Machine-learning estimates, not calculations

Task: estimate the estimated hybrid DFT (HSE06) result for Y on C's site next to interstitial H in 4H-SiC (P63mc).
Answer: Eb (n-type limit, EF = Ec, energy released on pairing) 0.09 eV

Q: What does ML-hybrid DFT (HSE06) give for interstitial Be next to interstitial vanadium (V, which isn't a vacancy) in monoclinic HfO2 (P21/c)?
A: The Eb (EF = Ev + Eg/2, energy released on pairing) is -0.58 eV.

Task: estimate the ML-estimated hybrid DFT (HSE06) result for a gold substitutional paired with cobalt in an interstitial position in c-Si.
Answer: Eb (neutral defects, energy released on pairing) 1.45 eV